Wherever a method is named below, the value is a machine-learned estimate of what it would give, not a calculation or measurement. Some random noise has been added.

Result for the CuAu(101)/Ti-ended aluminium diboride-type TiB2(0001) interface with a sheet density of 4.2e14 Mg atoms per cm² (remark: this method has passed no lab check, and failed one on pairs that react), ML-r2SCAN+rVV10 level, interfacial work of separation (both surfaces relaxed, impurity retained by the one that binds it more strongly): 3.71 J/m².
For an extra Zn atom between lattice sites trapped by a complex of one vacancy and one B on adjoining lattice sites in germanium, the trapping energy (energy released when the neutral cluster binds one more neutral interstitial) expected from ML-HSE06 is 4.5 eV.
Density functional theory with ML-HSE06 puts the binding energy (energy released when two neutral defects form a neutral pair) for a defect pair in WSe2 (P63/mmc) with H substituting for Se next to the Fe interstitial at 1.9 eV.
The ML-r2SCAN+rVV10 functional places the film-substrate work of separation (including relaxation, with the impurity remaining on the surface where it is more stable) for Rh(111) on O-ended delafossite-type PdCoO2(0001) with 0.86 ML of S where the two meet (remark: this method has passed no lab check, and failed one on pairs that react) at 0.3 J/m2.
